Surrogate-model predictions

{"formula": "P-31c Ti₃O(0001) on top of P4₂/nmc HgI₂(001)", "xc": "ML-predicted r²SCAN+rVV10", "remark": "this method failed a lab check: work of separation", "work of separation W_sep [J m-2]": 2.5}
{"formula": "P4/mmm TiAl(001) on top of Pnma ZrPtGe(101)", "xc": "ML-predicted r²SCAN+rVV10", "work of separation W_sep [J m-2]": 4.4}
{"formula": "Re(0001)/MoSi₂(101)", "xc": "ML-predicted r²SCAN+rVV10", "remark": "this method has passed no lab check, and failed one on pairs that react", "work of separation W_sep [J m-2]": 4.6}
{"formula": "P6₃/mmc Sr(0001) on top of Pnma YF₃(101)", "xc": "ML-predicted r²SCAN+rVV10", "remark": "this method failed a lab check: work of separation", "work of separation W_sep [J m-2]": 0.7}
{"formula": "TiN(001) on Hf-ended SrHfO3(010) (orthorhombic perovskite structure)", "xc": "ML-predicted r²SCAN+rVV10", "remark": "this method failed a lab check: a work of adhesion's change between two substrates", "work of separation W_sep [J m-2]": 2.4}
{"formula": "Pm-3m VIr₃(100) on top of Pnma GeSe(001)", "xc": "ML-predicted r²SCAN+rVV10", "remark": "this method failed a lab check: work of separation", "work of separation W_sep [J m-2]": 3}
{"formula": "Pm-3m HoTl(100) on top of Pm-3m SrTl(100)", "xc": "ML-predicted r²SCAN+rVV10", "work of separation W_sep [J m-2]": 1.9}
{"formula": "Fm-3m Ca(111) on F-43m AlAs(110)", "xc": "ML-predicted r²SCAN+rVV10", "remark": "this method failed a lab check: work of separation", "work of separation W_sep [J m-2]": 1.5}
{"formula": "P-6m2 WC(10-10) on top of P6₃/mmc Be(0001)", "xc": "ML-predicted r²SCAN+rVV10", "work of separation W_sep [J m-2]": 4}
{"formula": "P-6m2 WC(10-10) on Fm-3m Ag(110)", "xc": "ML-predicted r²SCAN+rVV10", "work of separation W_sep [J m-2]": 2.4}
{"formula": "I4/mcm Pt₃Ge(112) on top of Fm-3m Pt(111)", "xc": "ML-predicted r²SCAN+rVV10", "work of separation W_sep [J m-2]": 3.3}
{"formula": "I4/mmm Pt2Si(101) on Pm-3m ZrRu(111)", "xc": "ML-predicted r²SCAN+rVV10", "work of separation W_sep [J m-2]": 3.6}
{"formula": "R-3m CsICl₂(10-11) on top of P6₃/mmc GaSe(0001)", "xc": "ML-predicted r²SCAN+rVV10", "work of separation W_sep [J m-2]": 0.2}
{"formula": "I4/mmm In(101) on top of P4/nmm BaHCl(101)", "xc": "ML-predicted r²SCAN+rVV10", "remark": "this method failed a lab check: work of separation", "work of separation W_sep [J m-2]": 0.5}
{"formula": "P4/mmm NbRu(101) on top of Ccce AuSn₄(110)", "xc": "ML-predicted r²SCAN+rVV10", "work of separation W_sep [J m-2]": 2.7}
{"formula": "I4/m Nb5Se4(110) on R-3m CdCN2(01-12)", "xc": "ML-predicted r²SCAN+rVV10", "remark": "this method failed a lab check: work of separation", "work of separation W_sep [J m-2]": 0.9}
{"formula": "P6₃/mmc Be(0001) on top of Pm-3m Fe₄N(100)", "xc": "ML-predicted r²SCAN+rVV10", "work of separation W_sep [J m-2]": 4.2}
{"formula": "P6₃/mmc Ru(10-11) on top of F-43m NdPdBi(110)", "xc": "ML-predicted r²SCAN+rVV10", "remark": "this method failed a lab check: work of separation", "work of separation W_sep [J m-2]": 3.1}
{"formula": "Cmc2₁ Bi₂SiO₅(110) on top of Pnma Sr₂Ge(001)", "xc": "ML-predicted r²SCAN+rVV10", "work of separation W_sep [J m-2]": 1.9}
{"formula": "P4₂/mnm GeO₂(110) on top of F-43m ScNiSb(110)", "xc": "ML-predicted r²SCAN+rVV10", "work of separation W_sep [J m-2]": 1.8}
{"formula": "Im-3m Mo(110) on top of P6₃/m Nb₃Te₄(10-10)", "xc": "ML-predicted r²SCAN+rVV10", "work of separation W_sep [J m-2]": 2.1}
{"formula": "Pm-3m Ba₃SnO(100) on top of P-43m Cu₃VSe₄(110)", "xc": "ML-predicted r²SCAN+rVV10", "remark": "this method failed a lab check: work of separation", "work of separation W_sep [J m-2]": 1.5}
{"formula": "Pnma PtGe(001) on top of Pnma Sr₂Si(001)", "xc": "ML-predicted r²SCAN+rVV10", "remark": "this method failed a lab check: work of separation", "work of separation W_sep [J m-2]": 1.8}
{"formula": "P6₃/mmc LaSeF(10-10) on top of Pnma Sb₂S₃(100)", "xc": "ML-predicted r²SCAN+rVV10", "work of separation W_sep [J m-2]": 0.2}